Estimates for ideal, clean interfaces

ML-estimated r2SCAN+rVV10 predicts that rhombohedral Ba2NF(01-12) with a cubic Mo3Si(111) overlayer (remark: this method failed a lab check: work of separation) has a work of separation of 0.92 J/m².
ML-estimated r2SCAN+rVV10 gives P4/mmm MnIr(110) on Fd-3m C(100) (remark: this method failed a lab check: work of separation) a work of separation of 5.5 J/m².